Surrogate-model predictions

formula & method & remark & work of separation [J m-2] \\
\hline
loellingite FeAs2(010) deposited on tetragonal K2PtCl4(001) & ML-r2SCAN+rVV10 & - & 0.15 \\
tetragonal Ba2ZrO4(001) deposited on cubic antiperovskite Ca3PN(100) & ML-r2SCAN+rVV10 & - & 0.91 \\
hexagonal La10Si8O3(10-10) deposited on cubic ZrN(100) & ML-r2SCAN+rVV10 & - & 1.49 \\
trigonal Ta2C(10-10) deposited on fergusonite GdNbO4(110) & ML-r2SCAN+rVV10 & this method failed a lab check: work of separation & 2.23 \\
AuCu3-type TmIn3(100) deposited on tetragonal TiAl(110) & ML-r2SCAN+rVV10 & - & 2.4 \\
Im-3m Fe(110) on Pm-3m ZrRh3(110) & ML-r2SCAN+rVV10 & - & 4.66 \\
hexagonal Sr(0001) deposited on hexagonal YGa2(10-11) & ML-r2SCAN+rVV10 & - & 1.61 \\
Pm-3m SrHg(100) on R-3 CaSnO3(0001) & ML-r2SCAN+rVV10 & this method failed a lab check: work of separation & 1.41 \\
tetragonal CuAu(001) deposited on rhombohedral CuFeO2(01-12) & ML-r2SCAN+rVV10 & this method failed a lab check: work of separation & 1.66 \\
tetragonal Pd4Se(110) deposited on orthorhombic Ti6Ge5(010) & ML-r2SCAN+rVV10 & - & 4.09 \\
D03 LaMg3(110) deposited on rhombohedral B(01-12) & ML-r2SCAN+rVV10 & this method failed a lab check: work of separation & 3.19 \\
orthorhombic PtGe(101) deposited on tetragonal KN3(100) & ML-r2SCAN+rVV10 & this method failed a lab check: work of separation & 0.59 \\
hexagonal Zr(10-10) deposited on TiSi2(001) (Fddd) & ML-r2SCAN+rVV10 & - & 3.77 \\
orthorhombic Sc2Te3(001) deposited on pyrite-type PtAs2(110) & ML-r2SCAN+rVV10 & - & 1.07 \\
Pt(001) on Mo-ended Mo3Si(001) (A15 structure) & ML-r2SCAN+rVV10 & this method has passed no lab check, and failed one on pairs that react & 5.08 \\
Fm-3m Cu(111) on Pa-3 RuSe2(100) & ML-r2SCAN+rVV10 & this method failed a lab check: work of separation & 1.78 \\
fcc Pb(111) deposited on orthorhombic ZrPtGe(101) & ML-r2SCAN+rVV10 & - & 1.78 \\
C40 NbGe2(10-11) deposited on CsCl-type YbPd(111) & ML-r2SCAN+rVV10 & - & 2.82 \\
orthorhombic BaAu2P4(111) deposited on orthorhombic GeSe(001) & ML-r2SCAN+rVV10 & - & 1.12 \\
CaCu5-type YCo5(10-10) deposited on tetragonal TiAl(101) & ML-r2SCAN+rVV10 & - & 4.57 \\
cubic BaMoO3(100) deposited on cubic Rb2S(111) & ML-r2SCAN+rVV10 & this method failed a lab check: work of separation & 0.5 \\
Pm-3m Ca3BiN(100) on Fm-3m NaBr(110) & ML-r2SCAN+rVV10 & - & 0.46 \\
perovskite Ti3AlC(110) deposited on rhombohedral RbHoS2(10-14) & ML-r2SCAN+rVV10 & this method failed a lab check: work of separation & 1.88 \\
Pnma Ni2Ge(100) on P6/mmm AlB2(0001) & ML-r2SCAN+rVV10 & - & 3.16 \\